## tetragonal Al2SnS4 (P43212, #96)
ML-r2SCAN+rVV10 results
bulk elastic modulus: 40.5 GPa

## monoclinic Ni2InAlO5 (P21/m, #11)
ML-r2SCAN+U results
ΔH_f: -1.99 eV/atom

## YZr deposited on a-ZrO2
ML-r2SCAN results
remark: a learned potential made the glass
work per unit area to separate the interface without relaxation: 4.28 J m⁻²

## In0.75Al0.25As0.5P0.5–MgTe0.375Se0.625 heterointerface on ZnTe(001)
ML-HSE06+SOC results
remark: this method failed a lab check
valence band discontinuity ΔE_v (positive if higher in In0.75Al0.25As0.5P0.5): 0.82 eV

## Zr5Ge3/ZnSe (001) interface
ML-r2SCAN with HSE06 band edges results
remark: this method failed a lab check
E_c − E_F at the interface: 0.88 eV

## Pnma SrHfO3(001) on P-4m2 AlInAs2(001) [zincblende (100)]
ML-r2SCAN+rVV10 with HSE06 band edges results
valence band discontinuity ΔE_v (positive if higher in SrHfO3): -3.17 eV

## ZnCd7Te8 (F-43m), Te on Cd's site
ML-r2SCAN+rVV10 with HSE06 band edges results
remark: further charges may be stable
charge-state transition level (0/+) referenced to the VBM: 0.46 eV

## orthorhombic Pb3O2(TeO3) (Cmc21, #36)
ML-r2SCAN+rVV10 results
elastic shear modulus: 21.0 GPa

## orthorhombic BaLaAl3O7 (Cmm2, #35)
ML-r2SCAN, quasi-harmonic to first order results
r2SCAN-calculated average linear thermal expansivity at T = 300 K: 6.6 ppm/K

## Ba2MnTeO6 (R-3m)
ML-r2SCAN+U results
effective hole mass: 3.7 m_0

## orthorhombic Cu5Si (Amm2, #38)
ML-r2SCAN results
elastic shear modulus: 48.9 GPa

## Sr2La3Al10CuPd (Cmm2)
ML-r2SCAN results
elastic shear modulus: 41.2 GPa

## Ca3Se2Te (Immm)
ML-r2SCAN+rVV10 results
remark: without LO-TO splitting
ω_max(Γ): 218 1/cm

## orthorhombic Ba2YGe18Ir18 (Pmma, #51)
ML-r2SCAN results
elastic shear modulus: 75 GPa

## rhombohedral Ca6Ga5As(10-14) slab (R-3c, #167)
ML-r2SCAN results
vacuum work function: 2.83 eV

## a-Si42C58 (mass density 2.468 g cm⁻³)
ML-r2SCAN+rVV10 results
remark: a learned potential made the glass
formation energy: 0.40 eV/atom

## Al0.8125In0.1875Sb–Al0.875In0.125Sb heterointerface on GaAs(001)
ML-HSE06+SOC results
remark: this method failed a lab check
conduction band discontinuity ΔE_c (positive if higher in In0.125Al0.875Sb): 0.02 eV

## triclinic CaGe2F6(011) slab (P-1, #2), from the bulk band edges
ML-HSE06 results
valence band maximum below the vacuum level: 7.23 eV

## a-As11Sb10Te79
ML-r2SCAN with HSE06's shift results
remark: a learned potential made the glass; this method failed a lab check
predicted optical band gap E_g from the Tauc plot: 0.53 eV

## Ga0.875In0.125As–GaP0.5As0.5 heterointerface on AlSb(001)
ML-HSE06+SOC results
remark: this method failed a lab check
valence band discontinuity ΔE_v (positive if higher in In0.125Ga0.875As): 0.06 eV

## largely disordered Os3Ca deposited on a-ZrO2
ML-r2SCAN results
remark: a learned potential made the glass; this method failed a lab check
effective metal work function: 3.73 eV

## amorphous Ti80P17Nb3 oxide
ML-r2SCAN+rVV10 results
remark: a learned potential made the glass
mass density: 3.59 g/cc

## monoclinic BaBi2(P2O7)2 (C2/c, #15)
ML-r2SCAN+U results
bulk elastic modulus: 56 GPa

## orthorhombic CaSc4S7 (Pmn21, #31), Sc antisite on the Ca site
ML-DD-RSH-CAM results
remark: further charges may be stable
charge-state transition level (0/+) referenced to the VBM: 2.20 eV